Estimates from a network trained on simulations for materials that may not exist (not calculations):

rhombohedral In2ZnGeO6 in R3 by ML-r2SCAN+U => vibrational Helmholtz free energy at 600 K -48 meV per atom
SmScAl10Fe4Sn in I4/mmm by ML-r2SCAN meta-GGA => vibrational Helmholtz free energy at 600 K -103 meV per atom
H3Fe2(PO4)3 in R-3 by ML-r2SCAN+U => vibrational Helmholtz free energy at 600 K 41 meV per atom
monoclinic Cu2K2GeSe4 in P2/c by ML-r2SCAN meta-GGA => vibrational Helmholtz free energy at 600 K -209 meV per atom
monoclinic RuMg6Pm2Li6O15 in P2/m by ML-r2SCAN meta-GGA => vibrational Helmholtz free energy at 600 K -34 meV per atom
cubic Nb3Sr2O9 in I23 by ML-r2SCAN meta-GGA => vibrational Helmholtz free energy at 600 K -61 meV per atom
cubic La2SrO4 in Fd-3m by ML-r2SCAN meta-GGA => vibrational Helmholtz free energy at 600 K -108 meV per atom
LiTi3AgTe7 in R3 by ML-r2SCAN meta-GGA => vibrational Helmholtz free energy at 600 K -203 meV per atom
tetragonal BiDyOTe in P4/nmm by ML-r2SCAN meta-GGA => vibrational Helmholtz free energy at 600 K -192 meV per atom
tetragonal SnNa4S4 in I-42m by ML-r2SCAN meta-GGA => vibrational Helmholtz free energy at 600 K -155 meV per atom
monoclinic SrSbO2Br in P21/m by ML-r2SCAN meta-GGA => vibrational Helmholtz free energy at 600 K -131 meV per atom
monoclinic MoInO4Br in C2/m by ML-r2SCAN meta-GGA => vibrational Helmholtz free energy at 600 K -96 meV per atom
triclinic Cu8Ga21Ti2Sc3Te44 in P-1 by ML-r2SCAN+rVV10 => vibrational Helmholtz free energy at 600 K -209 meV per atom
cubic FeMoSi in F-43m by ML-r2SCAN meta-GGA => vibrational Helmholtz free energy at 600 K -70 meV per atom
monoclinic Ni3Ti4B6 in C2/m by ML-r2SCAN meta-GGA => vibrational Helmholtz free energy at 600 K -15 meV per atom
triclinic CrAlGd3S7 in P1 by ML-r2SCAN meta-GGA => vibrational Helmholtz free energy at 600 K -133 meV per atom
orthorhombic NbCu3Se2S2 in Cmm2 by ML-r2SCAN meta-GGA => vibrational Helmholtz free energy at 600 K -149 meV per atom
tetragonal TaInSr2O6 in I4/m by ML-r2SCAN meta-GGA => vibrational Helmholtz free energy at 600 K -80 meV per atom
double perovskite PtZnLa2O6 by ML-r2SCAN+U => vibrational Helmholtz free energy at 600 K -77 meV per atom
monoclinic La3Se4Ta2 in C2/m by ML-r2SCAN meta-GGA => vibrational Helmholtz free energy at 600 K -192 meV per atom
cubic Ga16In7Ti6 in Fm-3m by ML-r2SCAN meta-GGA => vibrational Helmholtz free energy at 600 K -184 meV per atom
monoclinic Ag2Ca4O7 in P21/c by ML-r2SCAN+U => vibrational Helmholtz free energy at 600 K -69 meV per atom
In2Hf2O7 in Fd-3m by ML-r2SCAN meta-GGA => vibrational Helmholtz free energy at 600 K -76 meV per atom
monoclinic Cu2ZrMg2Tb2O9 in C2/m by ML-r2SCAN meta-GGA => vibrational Helmholtz free energy at 600 K -55 meV per atom
orthorhombic Ga2MnCa4S6F4 in Cmce by ML-r2SCAN meta-GGA => vibrational Helmholtz free energy at 600 K -118 meV per atom
CuCrSiS4 in Imma by ML-r2SCAN meta-GGA => vibrational Helmholtz free energy at 600 K -83 meV per atom
rhombohedral BaNb2O11P2 in R-3c by ML-r2SCAN meta-GGA => vibrational Helmholtz free energy at 600 K -27 meV per atom
tetragonal Ag3Ga2AlS6 in P42/mnm by ML-r2SCAN+rVV10 => vibrational Helmholtz free energy at 600 K -155 meV per atom
SrPtIn4 in Cmcm by ML-r2SCAN meta-GGA => vibrational Helmholtz free energy at 600 K -238 meV per atom
monoclinic SnSr2O2S2 in C2/m by ML-r2SCAN meta-GGA => vibrational Helmholtz free energy at 600 K -120 meV per atom
Ni2AgSe4 in C2/m by ML-r2SCAN meta-GGA => vibrational Helmholtz free energy at 600 K -184 meV per atom
orthorhombic Sr2SiSe4 in Ama2 by ML-r2SCAN+rVV10 => vibrational Helmholtz free energy at 600 K -185 meV per atom